compound, functional, remark, effective work function [eV]
amorphous ZrO2/Lu3Pt interface, ML-r2SCAN, a learned potential made the glass; this method failed a lab check, 3.6